1. ZrNiRhPd [#47]: ML-DFT (r2SCAN) bulk modulus 199 GPa